Estimated by a model fitted to DFT

The +2 state of interstitial Mo in SnO (tetragonal) was studied in surrogate r2SCAN, where its migration barrier equals 1.06 eV.